Properties predicted by machine learning for known or invented materials (not first-principles results):

Formula & Symmetry & Case & Theory & Result \\
\hline
(001)-oriented NiBa$_{3}$Ir$_{2}$O$_{9}$ surface & Cmcm & - & ML-r²SCAN & CO adsorption energy (r2SCAN) -1.16 eV \\
(211)-oriented Pd$_{7}$AlSe$_{2}$ surface & Pm-3 & - & ML-RPBE & ΔE$_{ads}$(CH$_{3}$) at the RPBE level 0.83 eV \\
(001)-oriented Ba$_{18}$Cr$_{4}$PIr$_{3}$O$_{11}$ surface & C2/m & - & ML-r²SCAN & CO adsorption energy (r2SCAN) -1.53 eV \\
(111)-oriented ScRuGa$_{3}$ surface & Pm-3m & - & ML-RPBE & energy of hydrogen adsorption with the revised Perdew–Burke–Ernzerhof (RPBE) functional -0.48 eV \\
Mg14Sb9 & R-3m & (0001) surface & ML-RPBE & energy of oxygen adsorption with the revised Perdew–Burke–Ernzerhof (RPBE) functional -0.76 eV \\
AlIr2 & P3112 & (0001) surface & ML-RPBE & energy of nitrogen adsorption with the revised Perdew–Burke–Ernzerhof (RPBE) functional -0.24 eV \\
(110)-oriented Ta$_{4}$GaC$_{4}$ surface & I4/m & - & ML-r²SCAN & energy of hydrogen adsorption with the regularized-restored SCAN (r²SCAN) functional -0.44 eV \\
(0001)-oriented Sc$_{2}$In$_{2}$S surface & R-3m & - & an ML model of the study of adsorption in HSE06 (starting from r2SCAN's structures) & hydrogen adsorption energy calculated with the HSE06 hybrid functional 0.06 eV \\
(111)-oriented CoIrAs surface & P4/nmm & - & ML-RPBE & ΔE$_{ads}$(CH$_{3}$) at the RPBE level 0.62 eV \\
(10-11)-oriented LaZrGe$_{4}$ surface & P6/mmm & - & an ML model of the study of adsorption in HSE06+D4 (starting from r2SCAN's structures) & HSE06+D4 adsorption energy of oxygen -0.96 eV \\
(110)-oriented PuCdAg$_{2}$SO$_{3}$ surface & I-4 & - & an ML model of the study of adsorption in HSE06 (starting from r2SCAN+rVV10's structures) & oxygen adsorption energy calculated with the HSE06 hybrid functional 2.60 eV \\
(100)-oriented A15 W surface & - & - & an ML model of the study of adsorption in HSE06+D4 (starting from r2SCAN's structures) & HSE06+D4 adsorption energy of chlorine -2.45 eV \\
ZrRhGa & P-62m & (10-10) surface & ML-r²SCAN & energy of hydrogen adsorption with the regularized-restored SCAN (r²SCAN) functional -0.88 eV \\
UBe13 & Fm-3c & (110) surface & ML-RPBE & energy of hydrogen adsorption with the revised Perdew–Burke–Ernzerhof (RPBE) functional -0.79 eV \\
(10-10)-oriented TiAs surface & P6$_{3}$/mmc & - & ML-RPBE & energy of nitrogen adsorption with the revised Perdew–Burke–Ernzerhof (RPBE) functional -0.42 eV \\
(0001)-oriented VRh$_{3}$Cu$_{2}$ surface & P-3m1 & - & ML-r²SCAN & H$_{2}$O adsorption energy (r2SCAN) -0.49 eV \\
Ge$_4$Mn$_4$NbVW$_3$(103) surface & No. 139 & - & ML-RPBE & energy of oxygen adsorption with the revised Perdew–Burke–Ernzerhof (RPBE) functional -1.45 eV \\
(100)-oriented Y$_{2}$Sc$_{7}$Te$_{2}$Rh$_{5}$ surface & Aem2 & - & an ML model of the study of adsorption in HSE06 (starting from r2SCAN's structures) & adsorption energy E$_{ads}$ of CO calculated with the HSE06 hybrid functional -1.70 eV \\
TaPt2Cu & Pmmn & (001) surface & ML-BEEF-vdW, on RPBE's structures & H adsorption energy (BEEF-vdW) -0.26 eV \\
(010)-oriented GaTi$_{4}$N$_{5}$ surface & Immm & - & ML-RPBE & energy of oxygen adsorption with the revised Perdew–Burke–Ernzerhof (RPBE) functional -0.33 eV \\
(131)-oriented Cu$_{2}$Pb$_{5}$Zn$_{3}$ surface & Cmmm & - & ML-RPBE & energy of nitrogen adsorption with the revised Perdew–Burke–Ernzerhof (RPBE) functional 1.25 eV \\
Ta3Ge & Pm-3n & (111) surface & an ML model of the study of adsorption in HSE06+D4 (starting from r2SCAN+rVV10's structures) & HSE06-D4 adsorption energy of CO -3.13 eV \\
ScNi6Ge4 & R-3m & (0001) surface & ML-RPBE & ΔE$_{ads}$(CH$_{3}$) at the RPBE level 0.79 eV \\
(113)-oriented Ba$_{6}$Sr$_{4}$Zn$_{23}$Ni surface & Cmcm & - & an ML model of the study of adsorption in HSE06 (starting from r2SCAN's structures) & hydrogen adsorption energy calculated with the HSE06 hybrid functional -0.49 eV \\
BaSi4Ni2Pd2 & Imm2 & (110) surface & ML-r²SCAN & OOH adsorption energy (r2SCAN) 2.05 eV \\
AuGaTe4 & C2/m & (40-1) surface & ML-RPBE & energy of hydrogen adsorption with the revised Perdew–Burke–Ernzerhof (RPBE) functional 0.35 eV \\
(001)-oriented Pd$_{2}$Ag$_{2}$Ga$_{7}$ surface & C2/m & - & ML-RPBE & energy of nitrogen adsorption with the revised Perdew–Burke–Ernzerhof (RPBE) functional 1.03 eV \\
(10-14)-oriented Sc$_{4}$Co$_{3}$Pt surface & R-3m & - & ML-RPBE & energy of nitrogen adsorption with the revised Perdew–Burke–Ernzerhof (RPBE) functional -1.69 eV \\
Lu2ScF2 & P4/mbm & (201) surface & ML-RPBE & energy of oxygen adsorption with the revised Perdew–Burke–Ernzerhof (RPBE) functional -3.17 eV \\
TiGe2 & Cmcm & (011) surface & ML-r²SCAN & NH$_{3}$ adsorption energy (r2SCAN) -0.87 eV \\
(10-14)-oriented SrGaMo surface & P6$_{3}$/mmc & - & ML-RPBE & ΔE$_{ads}$(OH) at the RPBE level -1.67 eV \\
(001)-oriented Mg$_{4}$Ta$_{3}$Hf$_{6}$Ga$_{2}$S$_{6}$ surface & C2/m & - & an ML model of the study of adsorption in HSE06+D4 (starting from r2SCAN's structures) & HSE06+D4 adsorption energy of oxygen -1.12 eV \\